Machine-learning estimates for materials that may not exist (not first-principles results):

formula  space group  system  theory  remark  result
Ca4Si3GeN8  P21/c  N vacancy  ML-DD-RSH-CAM  further charges may be stable  (+/0) CTL above the VBM 3.69 eV
interface between crystalline CuNi and Al2O3  -  -  ML-DFT-r2SCAN  a learned potential made the glass  unrelaxed interfacial separation energy per unit area 1.09 J m⁻²